Predictions of a model fitted to DFT for materials that may not exist (not calculations).

When PtGdF7 in P-3, no. 147 is calculated with ML-hybrid DFT (HSE06), the estimated band gap is 4.89 eV. We ran ML-hybrid DFT (HSE06) on Ti2InBa3S9 in P-3m1, no. 164 and found that its estimated band gap is 0.00 eV.